crystal; space group; case; theory; remark; ionization potential [eV]
hexagonal Hf2KN3; P6_3/mmc; (10-10) slab; ML-r²SCAN; -; 3.36
Ca5Nb4O15; P-3c1; (0001) surface; ML-r²SCAN; -; 5.86
monoclinic SiTeS; P2_1/c; (010) slab; ML-r²SCAN; -; 5.85
monoclinic MgBaF4; C2/c; (11-1) slab; ML-r²SCAN+rVV10; -; 7.66
RbPrSnSe3; C2; (10-1) surface; ML-r²SCAN+rVV10; 4f levels left out; 4.51
tetragonal In2CaRa2O6; I4/mmm; (105) slab; ML-r²SCAN; -; 3.98
tetragonal V2ScYO8; I-4m2; (001) slab; ML-r²SCAN; -; 7.76
FrTlSb; C2/m; (11-2) surface; ML-r²SCAN+rVV10; -; 3.07
monoclinic N5H20TlTa6Cl20; Cm; (010) slab; ML-r²SCAN; -; 4.63
FeC2Se2O6F6; R-3; (0001) surface; ML-r²SCAN+rVV10; -; 6.28
monoclinic Sn3SbHO6; P2_1/c; (100) slab; ML-r²SCAN+rVV10; -; 5.50
orthorhombic CdAl4Be2S9; Pmm2; (111) slab; ML-r²SCAN+rVV10; -; 6.31
Rb2NaInCl6; Fm-3m; (111) surface; ML-r²SCAN; -; 6.22
trigonal Tl3AsSb2Te2Se4; P-3m1; (0001) slab; ML-r²SCAN; -; 4.36
CsPOS2; Pnna; (010) surface; ML-r²SCAN; -; 5.48
hexagonal TaCoSr2O6; P-62c; (10-11) slab; ML-r²SCAN; -; 4.30
La2O2(O2); C2/m; (11-1) surface; ML-r²SCAN; -; 5.02
tetragonal Y2MgGe4O12; P4/nbm; (310) slab; ML-r²SCAN; -; 6.61
orthorhombic FeAcO3; Pnma; (121) slab; ML-r²SCAN+U; -; 5.54
cubic V2Ba3O8; P4_332; (100) slab; ML-r²SCAN; -; 5.42
Al4GeSnTe2; I-42m; (102) surface; ML-r²SCAN+rVV10; -; 4.99
monoclinic TiSc2SrS6; C2/m; (201) slab; ML-r²SCAN+rVV10; -; 6.02
orthorhombic AlZnPS; Pmc2_1; (010) slab; ML-r²SCAN; -; 5.70
monoclinic C3S2; C2/m; (10-1) slab; ML-rev-vdW-DF2; -; 5.69